Source of all values: a machine-learned model estimating the named method's output, not calculations or measurements. Some random noise has been added.

Within the estimated r2SCAN+rVV10 approximation, the relaxed work of separation for the Au(111)/Ti-ended tetragonal perovskite-type PbTiO3(100) junction incorporating 1.5e14 S atoms per square centimetre (remark: this method failed a lab check: a work of adhesion's change between two substrates) takes the value 0.5 J/m^2.
Evaluating the relaxed film-substrate work of separation for an overlayer of Fe(110) on delafossite-type PdCoO2(01-12) with 0.73 ML of C at the buried interface (remark: not checked against measurements) with estimated r2SCAN meta-GGA gives 1.49 J/m^2.
Note that the estimated r2SCAN meta-GGA work of separation after relaxation for Cu(001) on Al2O3(11-20) (corundum type) with 0.18 ML of Cl where the two meet (remark: not checked against measurements) is 0.1 J/m^2.
System: Ru(0001) on CrB-type TaB(111) with 9.8e14 atoms/cm² of B trapped beneath the film (remark: this method has passed no lab check, and failed one on pairs that react); functional: estimated r2SCAN+rVV10; relaxed interfacial work of separation: 5.0 J/m^2.
With the estimated r2SCAN+rVV10 functional, the relaxed work of separation (cost per unit area of detaching the film, with the impurity on the more favourable face) for the Ag(001)/Ru-ended caesium chloride-type RuSi(111) junction incorporating B at a coverage of 0.47 ML (remark: this method has passed no lab check, and failed one on pairs that react) works out to 2.5 J/m^2.
Using estimated r2SCAN+rVV10, we find that the impurity-modified work of separation for Pd(001) on TaN-ended TaN(10-11) (tungsten carbide type) with a sheet density of 1.1e15 B atoms per cm² between them (remark: this method has passed no lab check, and failed one on pairs that react) is about 3.2 J/m^2.
Using estimated r2SCAN+rVV10, we find that the relaxed interfacial work of separation for the Sc(0001)-on-spinel-type MgAl2O4(001) interface carrying Mg at a coverage of 1.40 ML (remark: this method failed a lab check: a work of adhesion's change between two substrates) is 0.5 J/m^2.
Applied to pseudobrookite-type Ta3N5(110) covered first with an amount of H equivalent to 0.81 ML and then with Pt(111) (remark: not checked against measurements), estimated r2SCAN meta-GGA gives the relaxed film-substrate work of separation as about 0.49 J/m^2.
At the estimated r2SCAN meta-GGA level, the work of separation (relaxed, with the impurity staying on whichever surface gives the lower energy) for the Pd(001)/C-ended tungsten carbide-type WC(0001) interface with a sheet density of 1.3e15 Ti atoms per cm² (remark: not checked against measurements) is 5.5 J/m^2.
For Sn(100) on ruthenium diboride-type RuB2(210) with an amount of Mn equivalent to 1/2 ML between them (remark: not checked against measurements), the work of separation after relaxation at the estimated r2SCAN meta-GGA level of theory is 2.34 J/m^2.
In this work, the relaxed interfacial work of separation for an interface holding 5.00 ML of B between K(110) and calcium hexaboride-type LaB6(111) (remark: not checked against measurements) at the estimated r2SCAN meta-GGA level is about 1.6 J/m^2.
For Au(001) on FeB-type TiSi(110) with N at an areal density of 12.6 nm^-2 between them (remark: this method has passed no lab check, and failed one on pairs that react), the relaxed work of separation at the estimated r2SCAN+rVV10 level of theory is 1.75 J/m^2.
This section concerns the Pb(111)/B-ended aluminium diboride-type TaB2(0001) junction incorporating 4.0 atoms/nm² of H (remark: this method has passed no lab check, and failed one on pairs that react), whose relaxed work of separation (impurity left on the energetically preferred surface) in estimated r2SCAN+rVV10 is about 0.91 J/m^2.
